compound & symmetry & case & functional & remark & ε(1-/0) − Ev [eV] \\
\hline
ZnAu2F8 & P21/c & O on F's site & ML-r2SCAN with HSE06 band edges & further charges may be stable & 3.42 \\
InGaS2 & P63mc & interstitial S & ML-HSE & further charges may be stable & 1.47 \\
C7H7LiO4 & P21/c, monoclinic & point defect N_O & ML-HSE & further charges may be stable & 2.00 \\
AgIn3Sb2S2 & P-4m2, tetragonal & point defect V_S & ML-DD-RSH-CAM & further charges may be stable & 0.48 \\
Ag2InGaTe4 & I-4, tetragonal & point defect V_Ag & ML-HSE & further charges may be stable & 0.04 \\
gallium antimonide & F-43m, cubic & point defect Sb_i & ML-r2SCAN+rVV10 with HSE06 band edges & further charges may be stable & 0.56 \\
Sr4TiMn3S3F9 & P4/nmm & S on F's site & ML-HSE & further charges may be stable & 0.39 \\
TlGdSeS & R3m & Se vacancy & ML-HSE & further charges may be stable & 1.62 \\
Rb9Ag9Bi4As2 & C2/m, monoclinic & point defect C_As & ML-r2SCAN+rVV10 with HSE06 band edges & further charges may be stable & 0.91 \\
yttrium tantalate & C2/c, monoclinic & point defect As_O & ML-r2SCAN with HSE06 band edges & further charges may be stable & 3.14 \\
Si & Cmcm & Fe on Si's site & ML-HSE & further charges may be stable & 0.58 \\
Sr2AlB7S14 & Immm, orthorhombic & point defect S_B & ML-HSE & further charges may be stable & 1.46 \\
Hg3I4F2 & P4/mmm, tetragonal & point defect Hg_i & ML-r2SCAN with HSE06 band edges & further charges may be stable & 1.93 \\
molybdenum disulfide & R3m, rhombohedral & point defect N_S & ML-r2SCAN+rVV10 with HSE06 band edges & further charges may be stable & 0.10 \\
CrSe4 & C2/c & N on Se's site & ML-r2SCAN+rVV10 with HSE06 band edges & further charges may be stable & 0.86 \\
NASICON-type SrZr4(PO4)6 & - & point defect Nb_Zr & ML-r2SCAN with HSE06 band edges & further charges may be stable & 5.10 \\
Ba2VN3 & Cmce & Rb on Ba's site & ML-r2SCAN with HSE06 band edges & further charges may be stable & 0.30 \\
CdSnSbP & Cc, monoclinic & point defect N_P & ML-r2SCAN+rVV10 with HSE06 band edges & further charges may be stable & 0.69 \\
Li2MgHfO4 & I-4m2, tetragonal & point defect C_O & ML-r2SCAN with HSE06 band edges & further charges may be stable & 2.85 \\
AcZrO2N & Pna21, orthorhombic & point defect Sn_Zr & ML-DD-RSH-CAM & further charges may be stable & 3.35 \\
Sr2ZnS3 & Pnma, orthorhombic & point defect Li_Zn & ML-r2SCAN with HSE06 band edges & further charges may be stable & 0.51 \\
Mg2CdZn2Te5 & I-4m2, tetragonal & point defect Ni_Mg & ML-HSE & further charges may be stable & 1.36 \\
RaTi2O5 & C2/c & interstitial O & ML-DD-RSH-CAM & further charges may be stable & 3.29 \\
cadmium telluride & P63mc, hexagonal & point defect Ga_Te & ML-r2SCAN+rVV10 with HSE06 band edges & further charges may be stable & 0.94 \\
copper niobium sulfide & P-43m, cubic & point defect N_S & ML-HSE & further charges may be stable & 0.80 \\
Ba6Bi2SbP & P21/c & interstitial P & ML-r2SCAN with HSE06 band edges & further charges may be stable & 0.67 \\
Ba3AlF9 & Pnma, orthorhombic & point defect Co_Al & ML-HSE & further charges may be stable & 3.58 \\
magnesium germanium nitride & Pna21, orthorhombic & point defect Sb_Ge & ML-r2SCAN with HSE06 band edges & further charges may be stable & 3.52 \\
tungsten diselenide & P63/mmc, hexagonal & point defect P_Se & ML-r2SCAN+rVV10 with HSE06 band edges & further charges may be stable & 0.12 \\
MgCdTe2 & Pmn21, orthorhombic & point defect Li_Mg & ML-HSE & further charges may be stable & 0.18 \\
Li4P2S7 & C2/c, monoclinic & point defect V_Li & ML-r2SCAN with HSE06 band edges & further charges may be stable & 1.00 \\